formula; symmetry; case; method; result
NiK3H4F; P4/nmm, #129; temperature: 300; ML-r2SCAN; Tr(κ_L)/3 of the isotopically pure material at 300 K (BTE, r2SCAN functional) 1.64 W/(m K)
Ni4Al2Ti9O25; P21; at 300 K; ML-r2SCAN+U; lattice thermal conductivity without isotope scattering 5.8 W/(m K)
Si5N6; R-3c; temperature: 300; ML-r2SCAN; Tr(κ_L)/3 of the isotopically pure material at 300 K (BTE, r2SCAN functional) 96 W/(m K)
C10H10Cl2N2; P-1, #2; temperature: 300; ML-r2SCAN+rVV10; Tr(κ_L)/3 of the isotopically pure material at 300 K (BTE, r2SCAN functional) 1.64 W/(m K)
CuLiO2; Cmcm, #63; evaluated at temperature T = 300 K; ML-r2SCAN; lattice thermal conductivity without isotope scattering 17.9 W/(m K)
ZnBiAlTe4; I-4; at 300 K; ML-r2SCAN+rVV10; lattice thermal conductivity without isotope scattering 1.32 W/(m K)
C13H12BrF3O2; P21, #4; -; ML-r2SCAN; Tr(κ_L)/3 of the isotopically pure material at 300 K (BTE, r2SCAN functional) 1.09 W/(m K)
Ag2SiP2; I-42d, #122; temperature: 300; ML-r2SCAN+rVV10; Tr(κ_L)/3 of the isotopically pure material at 300 K (BTE, r2SCAN functional) 0.99 W/(m K)
PtTiTaO6; P42nm; at 300 K; ML-r2SCAN; lattice thermal conductivity without isotope scattering 8.6 W/(m K)
PtSrTeO6; P312, #149; -; ML-r2SCAN; Tr(κ_L)/3 of the isotopically pure material at 300 K (BTE, r2SCAN functional) 10.9 W/(m K)
RbCuZrTe3; Cmcm; temperature: 300; ML-r2SCAN; Tr(κ_L)/3 of the isotopically pure material at 300 K (BTE, r2SCAN functional) 1.21 W/(m K)
RbKPdSe2; Imm2; at 300 K; ML-r2SCAN+rVV10; lattice thermal conductivity without isotope scattering 1.92 W/(m K)
Cu2MgGeTe4; Pc; -; ML-r2SCAN+rVV10; Tr(κ_L)/3 of the isotopically pure material at 300 K (BTE, r2SCAN functional) 5.1 W/(m K)
TlUKCl4F4; I4/mmm, #139; temperature: 300; ML-r2SCAN; Tr(κ_L)/3 of the isotopically pure material at 300 K (BTE, r2SCAN functional) 0.44 W/(m K)
HfCu2Te2Se; P1, #1; -; ML-r2SCAN+rVV10; Tr(κ_L)/3 of the isotopically pure material at 300 K (BTE, r2SCAN functional) 2.50 W/(m K)
Cu2IBr; I-42d; at 300 K; ML-r2SCAN; lattice thermal conductivity without isotope scattering 0.95 W/(m K)